Estimates for ideal, clean interfaces

When I4/mmm TaNi2(112) on Pm-3m YbHg(100) is calculated with ML-estimated r2SCAN+rVV10, the work of separation W<sub>sep</sub> is 2.91 J/m2.